Values estimated by a neural network for known or invented materials (not first-principles results).

[ML-r2SCAN+rVV10] CoGa9Ru2Sm24 [P21], (10-1) facet: E_surf = 1.22 J/m²
[ML-r²SCAN] Ti2Ga5Ge [P42/nnm], (101) surface: E_vac − EF = 4.30 eV
[ML-r²SCAN] Be3LaMo3Ta8 [P63/mmc], (10-11) facet: E_vac − EF = 3.71 eV
[an ML model of a dielectric-dependent hybrid+SOC] PbSnO3/KTaO3 heterojunction on PbZrO3(001) (remark: this method failed a lab check): conduction band step from PbSnO3 to KTaO3 = 0.11 eV
[ML-r2SCAN+rVV10] C12H15Cl2IO2S [Cc]: hole mass = 11.1 mₑ
[ML-r²SCAN] CoGaMo [P-62m], (10-11) facet: E_surf = 2.26 J/m²
[ML-HSE06] Gd3Mg6Sc6AgO21 [P2/m]: ε∞ = 4.21
[ML-HSE06] I6Na3Np [P21/c]: estimated VBM–CBM gap = 3.52 eV